Note: every value here is a machine-learned estimate of the named method's result; none was calculated or measured. Some random noise has been added.

The entry for a film of Cu(111) on CaO(001) (rock salt structure) with 2.5e14 F atoms per square centimetre at the interface (remark: this method failed a lab check: a work of adhesion's change between two substrates) records the estimated r2SCAN+rVV10 impurity-modified work of separation as 0.93 J/m².
At the estimated r2SCAN+rVV10 level, the relaxed adhesion energy (work per area to split the interface, minimized over which surface keeps the impurity) for CoAl(110) on C54-type TiSi2(001) with F at a coverage of 1/4 ML trapped beneath the film (remark: this method has passed no lab check, and failed one on pairs that react) is 2.2 J/m2.
In this work, the impurity-modified work of separation for Na(110) in contact with Ru-ended RuSi(111) (caesium chloride structure) across an interface containing Cl at 1.33 monolayer coverage (remark: not checked against measurements) at the estimated r2SCAN level is 0.64 J/m2.
As for the Nb(110)/MgTiO3(10-14) (ilmenite structure) boundary decorated with 8.0 atoms/nm² of H (remark: this method failed a lab check: a work of adhesion's change between two substrates), the relaxed work of separation (cost per unit area of detaching the film, with the impurity on the more favourable face) with estimated r2SCAN+rVV10 comes out at 1.47 J/m2.
For LaOBr(001) (matlockite structure) covered first with F at 0.17 monolayer coverage and then with W(110) (remark: not checked against measurements), the relaxed work of separation at the estimated r2SCAN level of theory is 0.4 J/m².
System: an interface holding S at a coverage of 1/3 ML between Cu(001) and sinoite-type Si2N2O(010) (remark: this method failed its lab check); functional: estimated r2SCAN+rVV10; relaxed film-substrate work of separation: 0.8 J/m2.
The table lists the estimated r2SCAN+rVV10 interfacial work of separation for Au(001) on Si-ended CoSi(111) (FeSi structure) with Cl at 0.94 monolayer coverage trapped beneath the film (remark: this method has passed no lab check, and failed one on pairs that react) as 1.0 J/m2.
In estimated r2SCAN+rVV10, the relaxed separation work (lower of the values for leaving the impurity on the film or on the substrate) associated with the Ti(0001)/rock salt-type HfC(001) junction incorporating an amount of B equivalent to 1/4 ML (remark: this method has passed no lab check, and failed one on pairs that react) is 3.6 J/m2.
For Sb(0001) on CaF2(111) (fluorite structure) with 1.4e15 atoms/cm² of Mg trapped beneath the film (remark: not checked against measurements), the estimated r2SCAN interfacial work of separation (both surfaces relaxed, impurity retained by the one that binds it more strongly) is 0.7 J/m².
As for Pb(001)/RhSi(110) (FeSi structure) with 9.2e14 Ti atoms per square centimetre between film and substrate (remark: this method has passed no lab check, and failed one on pairs that react), the work of separation (relaxed, with the impurity staying on whichever surface gives the lower energy) with estimated r2SCAN+rVV10 comes out at 2.1 J/m2.
Estimated r2SCAN+rVV10 predicts the work of separation after relaxation for LaOCl(001) (matlockite structure) coated with Nb(110), with 3.0e14 atoms/cm² of Al at the boundary (remark: this method failed a lab check: a work of adhesion's change between two substrates) to be 0.7 J/m2.
Method: estimated r2SCAN+rVV10; property: relaxed work of separation; structure: the Na(110)-on-LaAlO3(10-10) (rhombohedral perovskite structure) interface carrying 13.6 atoms of O per square nanometre (remark: this method failed a lab check: a work of adhesion's change between two substrates); value: 0.3 J/m2.
Within the estimated r2SCAN approximation, the work of separation (relaxed, with the impurity staying on whichever surface gives the lower energy) for Rh(111) bonded to β-gallia-type Ga2O3(010) with a sheet density of 8.7e14 H atoms per cm² in between (remark: not checked against measurements) takes the value 1.1 J/m2.
Entry for the TiAl(101)-on-TaN-ended Ta2N(11-21) (ε-Fe2N structure) interface carrying F at a coverage of 0.81 ML (remark: not checked against measurements): estimated r2SCAN relaxed work of adhesion = 0.8 J/m².
Based on estimated r2SCAN, the relaxed separation energy per unit area for the interface between Zn(0001) and NbB(111) (CrB structure) containing an amount of Si equivalent to 0.21 ML (remark: not checked against measurements) is estimated at about 1.72 J/m2.
Question: For the interface between Sn(100) and B-ended aluminium diboride-type ZrB2(0001) containing an amount of Cl equivalent to 1/3 ML (remark: this method has passed no lab check, and failed one on pairs that react), what is the relaxed work of separation (impurity left on the energetically preferred surface) in estimated r2SCAN+rVV10? Answer: about 1.62 J/m².
When the Na(110)/rhombohedral perovskite-type LaAlO3(10-10) stack with 4.3e14 atoms/cm² of O between the layers (remark: this method failed a lab check: a work of adhesion's change between two substrates) is treated with estimated r2SCAN+rVV10, the film-substrate work of separation (including relaxation, with the impurity remaining on the surface where it is more stable) is about 1.38 J/m².
Q: What is the estimated r2SCAN work of separation after relaxation for Na(110)/baddeleyite-type ZrO2(111) with F at a dose of 1.3e15 cm^-2 between film and substrate (remark: not checked against measurements)? A: 1.0 J/m2.
